{"compound": "(01-12) sodium lanthanum oxide surface", "space_group": "R-3m", "system": "from the bulk band edges", "method": "ML-HSE06", "ionization potential [eV]": 4.88}
{"compound": "AgFeV2O7", "space_group": "P-1", "method": "ML-r2SCAN+U and HSE06", "low-frequency dielectric constant": 14.5}